Rough figures, taken from calculations and perturbed at random

Compound; Case; Method; Binding energy (positive if they attract) (Sn_Hf(0) + O_i(+2) → Sn_Hf–O_i(+2)) [eV]
m-HfO2; O interstitial and the Sn-on-Hf substitution side by side; approximate HSE06; 0.03